At the ML-r2SCAN with HSE06's shift level, amorphous Si57Ti22Fe21 oxide (remark: a learned potential made the glass; this method failed a lab check) shows an estimated E_Tauc of 4.60 eV.

At the ML-r2SCAN with HSE06's shift level, a-Si0.62Hf0.27Pb0.11O1.89 (remark: a learned potential made the glass; this method failed a lab check) shows an estimated E_Tauc of 5.35 eV.

At the ML-r2SCAN with HSE06's shift level, amorphous As11P12Te66S11 (remark: a learned potential made the glass; this method failed a lab check) shows an estimated E_Tauc of 0.60 eV.

At the ML-r2SCAN with HSE06's shift level, a-Si0.45Ca0.4B0.15OxNy (N/(N+O) = 0.39) (remark: a learned potential made the glass; this method failed a lab check) shows an estimated E_Tauc of 5.03 eV.

At the ML-r2SCAN with HSE06's shift level, a-Ca0.5P0.5OxNy (N/(N+O) = 0.16) (remark: a learned potential made the glass; this method failed a lab check) shows an estimated E_Tauc of 5.98 eV.

At the ML-r2SCAN with HSE06's shift level, a-Si0.93Zr0.07OxNy (N/(N+O) = 0.06) (remark: a learned potential made the glass; this method failed a lab check) shows an estimated E_Tauc of 5.64 eV.

At the ML-r2SCAN with HSE06's shift level, a-Ge0.56B0.44OxNy (N/(N+O) = 0.27) (remark: a learned potential made the glass; this method failed a lab check) shows an estimated E_Tauc of 4.22 eV.

At the ML-r2SCAN with HSE06's shift level, a-(La2O3)0.471(TeO2)0.456(TiO2)0.074 (remark: a learned potential made the glass; this method failed a lab check) shows an estimated E_Tauc of 3.85 eV.